{"compound": "Zr2Se(010) on InP(110)", "method": "ML-r2SCAN+rVV10 with HSE06 band edges", "remark": "this method failed a lab check", "electron Schottky barrier [eV]": 0.39}
{"compound": "PtSi(100) on GaAs(100)", "method": "ML-r2SCAN+rVV10 with HSE06 band edges", "remark": "this method failed a lab check", "electron Schottky barrier [eV]": 0.88}
{"compound": "TiC(100) on Ag2ZnSiS4(010)", "method": "ML-r2SCAN+rVV10 with HSE06 band edges", "remark": "this method failed a lab check", "electron Schottky barrier [eV]": 1.75}
{"compound": "YGe3(010) on AgScSe2(10-10)", "method": "ML-r2SCAN+rVV10 with HSE06 band edges", "remark": "this method failed a lab check", "electron Schottky barrier [eV]": 0.48}
{"compound": "C2/m Nb2Se(001) on Fm-3m Ba2MgWO6(111)", "method": "ML-r2SCAN+rVV10 with HSE06 band edges", "remark": "this method failed a lab check", "electron Schottky barrier [eV]": 1.00}
{"compound": "Cu2SnTe3(010) on AlGaAs2(112) [zincblende (110)]", "method": "ML-r2SCAN+rVV10 with HSE06 band edges", "remark": "this method failed a lab check", "electron Schottky barrier [eV]": 1.06}
{"compound": "P21/m MoTe2(001) on P63mc BeO(10-10)", "method": "ML-r2SCAN+rVV10 with HSE06 band edges", "remark": "this method failed a lab check", "electron Schottky barrier [eV]": 5.58}
{"compound": "P63/mmc Zr(10-11) on Fmmm Rb2P3(111)", "method": "ML-r2SCAN+rVV10 with HSE06 band edges", "remark": "this method failed a lab check", "electron Schottky barrier [eV]": 0.55}